Learned estimates of DFT results for real and hypothetical materials.

Compound	Symmetry	System	Theory	Remark	Result
PdAg	P4/nmm	(001) surface	ML-RPBE	-	energy of nitrogen adsorption with the revised Perdew–Burke–Ernzerhof (RPBE) functional 2.19 eV
Mg6SnO8	Fm-3m	-	ML-r²SCANh	-	total (electronic + ionic) dielectric constant 9.2
Al0.75In0.25N/Zn0.9375Cd0.0625O, pseudomorphic on ZnO(0001)	-	-	ML-HSE06 + SOC	this method failed a lab check	VBO (In0.25Al0.75N − Cd0.0625Zn0.9375O) -0.30 eV
LaMgAuGe2	I-4m2	-	ML-GGA-PBEsol	-	predicted Eg 0.00 eV
BaAlInTe4	Cm	-	ML-r²SCAN+rVV10	-	bulk modulus B0 23.4 GPa
Zr3Sc10Ga3Ge11	Cmcm	-	ML-r²SCAN	-	bare plasma frequency ωpl 2.10 eV
Sr4PtAu3	Pmm2	-	ML-r²SCAN	-	bare plasma frequency ωpl 3.94 eV
CsV(BrO4)2	P-3	at 300 K	ML-r²SCAN+U	-	lattice contribution to thermal conductivity in the isotopically pure limit 1.00 W/(m·K)